Estimates, from a fitted model

Columns: ML-estimated formation energy [eV atom⁻¹]; ML-estimated θ_D [K]
CoCl₃ = -0.9, 230
Ti₃N₅ = -1.3, 760
PtAs = -0.43, 200
Si2I9Cl3 = -0.50, 110
FeCu2Br6 = -0.61, 150
MgCd2Cl6 = -1.6, 200
ZnC = 0.25, 470
CMo = -0.19, 760
GdCo₀.₉₄Cu₀.₀₆O₂.₉₆₈ = -2.6, 440
Ni0.481Fe2.484In0.03O4 = -1.7, 540
Sb2Al3 = -0.13, 270
MgBi = -0.27, 160
monoclinic Ag₃CeS₃ (P2₁/c, No. 14) = -0.9, 200
Pt4Eu = -0.61, 230
SrSn2Au2F16 = -2.2, 190
ScS₂ = -1.8, 390
cubic MoN₂ (Pa3̄, No. 205) = -0.20, 730
RbSm3Si3O11 = -3.5, 440
Co₂(SO₄)₃(H₂O)₉ = -1.2, 390
KTi2BiS6 = -1.2, 240
Li₅Nb₂F₁₅ = -3.3, 430
HgGa = -0.03, 110
TbFeSe₄ = -1.0, 230
Gd₄Tl₃Ge₄PO₁₈ = -2.5, 320
CaIr = -0.29, 230
Mn₆N₅.₃₇O₀.₀₃ = -0.42, 610
Ba₃Zn₈Se₅S₆ = -1.3, 270
SrBS₂F = -2.1, 280
Pd2F (I4122) = -0.62, 240
K₂PbCl₆ = -1.5, 150
TaI₄F = -1.0, 110
Mg(YH₄)₂ = -0.52, 560